Task: estimate the ML-DFT (r2SCAN) result for monoclinic AlSnF₇ (space group P2₁/c) (at 300 K).
Answer: isotopically pure lattice thermal conductivity 3.8 W/(m·K)

Q: What does ML-r²SCAN+U give for trigonal FrZnSbF₆ (space group P-31c) (at 300 K)?
A: The isotopically pure lattice thermal conductivity is 0.68 W/(m·K).

Task: estimate the ML-DFT (r2SCAN) result for X1-Nd₂SiO₅ (at 300 K).
Answer: isotopically pure lattice thermal conductivity 2.97 W/(m·K)

Q: What does ML-DFT (r2SCAN) give for tetragonal H₁₄C₁₇O (space group P4)?
A: The average lattice thermal conductivity κ_L at room temperature without isotope scattering (Boltzmann transport equation, r2SCAN) is 1.62 W/(m·K).

Task: estimate the ML-DFT (r2SCAN) result for cubic Mg₄P₆ON₁₂ (space group I-43m) (at 300 K).
Answer: isotopically pure lattice thermal conductivity 39 W/(m·K)

Task: estimate the ML-DFT (r2SCAN) result for triclinic SiAgGeP₃ (space group P-1) (at 300 K).
Answer: isotopically pure lattice thermal conductivity 4.8 W/(m·K)

Task: estimate the ML-r²SCAN+U result for trigonal Na₂Ti₄O₉ (space group P-3c1) (at 300 K).
Answer: isotopically pure lattice thermal conductivity 3.7 W/(m·K)

Task: estimate the ML-DFT (r2SCAN) result for orthorhombic VBrO₂ (space group Pnma) (at 300 K).
Answer: isotopically pure lattice thermal conductivity 3.6 W/(m·K)

Task: estimate the ML-r²SCAN+U result for TaSbO5 (space group P21/c) (at 300 K).
Answer: isotopically pure lattice thermal conductivity 14.3 W/(m·K)

Task: estimate the ML-DFT (r2SCAN) result for Ra3Sn2PdO8 (space group Cmce) (at 300 K).
Answer: isotopically pure lattice thermal conductivity 1.93 W/(m·K)

Task: estimate the ML-r²SCAN+rVV10 result for orthorhombic FrAg₂CuSe₂ (space group Pmma) (at 300 K).
Answer: isotopically pure lattice thermal conductivity 0.45 W/(m·K)

Task: estimate the ML-DFT (r2SCAN) result for triclinic Sr₂La₂Ti₄PoWO₁₈ (space group P-1) (at 300 K).
Answer: isotopically pure lattice thermal conductivity 1.75 W/(m·K)

Task: estimate the ML-r²SCAN+rVV10 result for hexagonal BaCa₃Th₄N₈ (space group P6₃/mmc) (temperature: 300).
Answer: average lattice thermal conductivity κ_L at room temperature without isotope scattering (Boltzmann transport equation, r2SCAN) 3.6 W/(m·K)

Q: What does ML-DFT (r2SCAN) give for cubic MgIr₂S₄ (space group Fd-3m) (temperature: 300)?
A: The average lattice thermal conductivity κ_L at room temperature without isotope scattering (Boltzmann transport equation, r2SCAN) is 27.1 W/(m·K).

Task: estimate the ML-r²SCAN+rVV10 result for orthorhombic NaMgScTeSe₂ (space group Imm2).
Answer: average lattice thermal conductivity κ_L at room temperature without isotope scattering (Boltzmann transport equation, r2SCAN) 2.76 W/(m·K)

Task: estimate the ML-r²SCAN+rVV10 result for tetragonal Cd₂GeSe₄ (space group I-4).
Answer: average lattice thermal conductivity κ_L at room temperature without isotope scattering (Boltzmann transport equation, r2SCAN) 3.3 W/(m·K)

Task: estimate the ML-r²SCAN+rVV10 result for monoclinic TlMgSbS₃ (space group P2₁/m) (at 300 K).
Answer: isotopically pure lattice thermal conductivity 0.91 W/(m·K)

Task: estimate the ML-r²SCAN+rVV10 result for trigonal Cd₂GeBr₆ (space group P-31m) (at 300 K).
Answer: isotopically pure lattice thermal conductivity 0.93 W/(m·K)

Q: What does ML-DFT (r2SCAN) give for cubic Li₈N₄O (space group F-43m) (at 300 K)?
A: The isotopically pure lattice thermal conductivity is 5.6 W/(m·K).

Task: estimate the ML-r²SCAN+rVV10 result for orthorhombic NaSrBr₃ (space group Pnma) (at 300 K).
Answer: isotopically pure lattice thermal conductivity 0.55 W/(m·K)

Q: What does ML-DFT (r2SCAN) give for tetragonal CaHgZn₂O₄ (space group I-42m) (at 300 K)?
A: The isotopically pure lattice thermal conductivity is 3.3 W/(m·K).

Task: estimate the ML-DFT (r2SCAN) result for monoclinic RaWO₃(SeO₃) (space group P2₁/c) (at 300 K).
Answer: isotopically pure lattice thermal conductivity 1.15 W/(m·K)

Task: estimate the ML-DFT (r2SCAN) result for monoclinic CuZn₂(AsO₄)₂ (space group P2₁/c) (at 300 K).
Answer: isotopically pure lattice thermal conductivity 3.7 W/(m·K)

Task: estimate the ML-DFT (r2SCAN) result for Na2AlSi3O8(OH) (space group P-1) (at 300 K).
Answer: isotopically pure lattice thermal conductivity 2.32 W/(m·K)

Q: What does ML-r²SCAN+U give for tetragonal MgCoFeF₆ (space group P4₂nm) (at 300 K)?
A: The isotopically pure lattice thermal conductivity is 8.0 W/(m·K).

Task: estimate the ML-DFT (r2SCAN) result for orthorhombic Cs₄TePdSbP₃ (space group Imm2).
Answer: average lattice thermal conductivity κ_L at room temperature without isotope scattering (Boltzmann transport equation, r2SCAN) 0.37 W/(m·K)

Q: What does ML-DFT (r2SCAN) give for cubic La₂H₁₄C₁₃N₆O₂₄ (space group F-43m) (temperature: 300)?
A: The average lattice thermal conductivity κ_L at room temperature without isotope scattering (Boltzmann transport equation, r2SCAN) is 1.20 W/(m·K).

Q: What does ML-DFT (r2SCAN) give for orthorhombic RbK₂H₃ (space group Immm)?
A: The average lattice thermal conductivity κ_L at room temperature without isotope scattering (Boltzmann transport equation, r2SCAN) is 2.48 W/(m·K).

Q: What does ML-DFT (r2SCAN) give for hexagonal CuAuAl₂Se₄ (space group P-6m2) (at 300 K)?
A: The isotopically pure lattice thermal conductivity is 6.2 W/(m·K).

Task: estimate the ML-r²SCAN+rVV10 result for zinc blende CaSe (temperature: 300).
Answer: average lattice thermal conductivity κ_L at room temperature without isotope scattering (Boltzmann transport equation, r2SCAN) 7.1 W/(m·K)

Q: What does ML-DFT (r2SCAN) give for monoclinic NaZn₃AuO₅ (space group Cm) (temperature: 300)?
A: The average lattice thermal conductivity κ_L at room temperature without isotope scattering (Boltzmann transport equation, r2SCAN) is 13.0 W/(m·K).

Task: estimate the ML-r²SCAN+rVV10 result for YRhH6 (space group R-3m).
Answer: average lattice thermal conductivity κ_L at room temperature without isotope scattering (Boltzmann transport equation, r2SCAN) 6.9 W/(m·K)